Neural-network predictions for possibly hypothetical materials (not calculations):

Sm2GeO5 (C2/c) by ML-r²SCANh => electronic dielectric constant 3.37
tetragonal SnCrF4 (I41md, tetragonal) by ML-r²SCAN+U => modulus of elasticity in shear 14.7 GPa